Estimated by a model fitted to DFT

Task: estimate the ML-r2SCAN+rVV10 result for cubic LaMg(110) on a tetragonal PbTiO₃(100) substrate (remark: this method failed a lab check: work of separation).
Answer: W_sep 2.4 J/m2

Task: estimate the ML-r2SCAN+rVV10 result for I4/mmm K2MgH4(001) on R-3m NaInS2(10-14).
Answer: W_sep 0.5 J/m2

Task: estimate the ML-r2SCAN+rVV10 result for Pnma Pt3Ge2(100) on P63/mmc NiSb(10-10).
Answer: W_sep 2 J/m2

Task: estimate the ML-r2SCAN+rVV10 result for Ibam SiSe2(010) on Pmn21 AgCu2PS4(010).
Answer: W_sep 0.2 J/m2

Task: estimate the ML-r2SCAN+rVV10 result for I41/amd YSi2(101) on C2/m As2Te3(001) (remark: this method failed a lab check: work of separation).
Answer: W_sep 1.3 J/m2

Q: What does ML-r2SCAN+rVV10 give for I41md NbP(001) on I-42d CdSnP2(100) (remark: this method failed a lab check: work of separation)?
A: The W_sep is 2.6 J/m2.

Q: What does ML-r2SCAN+rVV10 give for a film of Ca(001) on Mo₂N(101) (remark: this method has passed no lab check, and failed one on pairs that react)?
A: The W_sep is 2.6 J/m2.

Q: What does ML-r2SCAN+rVV10 give for a film of Ni(111) on Pd-terminated PdCoO₂(0001) (remark: this method has passed no lab check, and failed one on pairs that react)?
A: The W_sep is 4.8 J/m2.

Task: estimate the ML-r2SCAN+rVV10 result for Pnma HfSi(001) on P6/mmm LaGa2(0001).
Answer: W_sep 2.2 J/m2

Q: What does ML-r2SCAN+rVV10 give for tetragonal Hf₃Te₂(001) on a CrB-type TaB(111) substrate?
A: The W_sep is 1.1 J/m2.

Q: What does ML-r2SCAN+rVV10 give for a film of Pb(111) on B-terminated NbB₂(0001) (remark: this method has passed no lab check, and failed one on pairs that react)?
A: The W_sep is 1.7 J/m2.

Task: estimate the ML-r2SCAN+rVV10 result for hexagonal GaN(112̄0) on a monoclinic Al₂O₃(100) substrate.
Answer: W_sep 0.4 J/m2

Q: What does ML-r2SCAN+rVV10 give for hexagonal La(0001) on a cubic AuZn(110) substrate?
A: The W_sep is 2.6 J/m2.

Q: What does ML-r2SCAN+rVV10 give for cubic ZrN(100) on a half-Heusler HoNiSb(110) substrate (remark: this method failed a lab check: work of separation)?
A: The W_sep is 1.8 J/m2.

Task: estimate the ML-r2SCAN+rVV10 result for trigonal Ta₂C(0001) on a rock-salt NiO(100) substrate (remark: this method failed a lab check: work of separation).
Answer: W_sep 1.5 J/m2

Task: estimate the ML-r2SCAN+rVV10 result for a film of CuAu(101) on SnO₂(110) (remark: this method failed a lab check: a work of adhesion's change between two substrates).
Answer: W_sep 1.4 J/m2

Q: What does ML-r2SCAN+rVV10 give for Pm-3m LaZn(110) on Fd-3m YPt2(111)?
A: The W_sep is 3 J/m2.

Q: What does ML-r2SCAN+rVV10 give for cubic Rb₃AuO(110) on a cubic La₂Hf₂O₇(110) substrate?
A: The W_sep is 1 J/m2.

Q: What does ML-r2SCAN+rVV10 give for cubic Fe(111) on a tetragonal ScVO₄(101) substrate (remark: this method failed a lab check: work of separation)?
A: The W_sep is 1.4 J/m2.

Q: What does ML-r2SCAN+rVV10 give for zircon-type CaCrO₄(101) on a 4H-CdBr₂(0001) [4H polytype] substrate?
A: The W_sep is 0.3 J/m2.

Q: What does ML-r2SCAN+rVV10 give for hexagonal NbN(101̄1) on a cubic NdB₆(111) substrate?
A: The W_sep is 2.7 J/m2.

Q: What does ML-r2SCAN+rVV10 give for tetragonal ZnSiAs₂(110) on a cubic InSb(110) substrate?
A: The W_sep is 0.7 J/m2.

Task: estimate the ML-r2SCAN+rVV10 result for CrB-type TaB(010) on a bcc Mo(110) substrate.
Answer: W_sep 6 J/m2

Task: estimate the ML-r2SCAN+rVV10 result for γ′-Cu₃Al(100) on a fcc Th(111) substrate.
Answer: W_sep 2.8 J/m2

Task: estimate the ML-r2SCAN+rVV10 result for a film of K(110) on Nb₂C(011̄1) (remark: this method has passed no lab check, and failed one on pairs that react).
Answer: W_sep 0.9 J/m2

Q: What does ML-r2SCAN+rVV10 give for cubic AlP(110) on a perovskite CaSnO₃(100) substrate?
A: The W_sep is 2.1 J/m2.

Q: What does ML-r2SCAN+rVV10 give for fcc Pb(111) on an orthorhombic Na₂PtO₂(011) substrate (remark: this method failed a lab check: work of separation)?
A: The W_sep is 0.6 J/m2.

Task: estimate the ML-r2SCAN+rVV10 result for fcc Cu(110) on an orthorhombic SiSe₂(010) substrate (remark: this method failed a lab check: work of separation).
Answer: W_sep 0.7 J/m2

Task: estimate the ML-r2SCAN+rVV10 result for Pm-3m PrB6(111) on P63/m Ba4Ta2O9(0001) (remark: this method failed a lab check: work of separation).
Answer: W_sep 0.6 J/m2

Q: What does ML-r2SCAN+rVV10 give for a film of Rh(001) on PtSi(210) (remark: this method has passed no lab check, and failed one on pairs that react)?
A: The W_sep is 4 J/m2.

Q: What does ML-r2SCAN+rVV10 give for Fm-3m Rh(110) on P4/mmm MnIr(112)?
A: The W_sep is 5.8 J/m2.

Task: estimate the ML-r2SCAN+rVV10 result for rhombohedral PdCoO₂(011̄2) on a TiO₂(100) [P4₂/mnm] substrate (remark: this method failed a lab check: work of separation).
Answer: W_sep 0.7 J/m2